Machine-learning estimates, not calculations

ML-HSE06 run on 4H-SiC, Mn_i interstitial beside O in place of one C atom finished: binding energy (positive if they attract) (between neutral defects) = 1.75 eV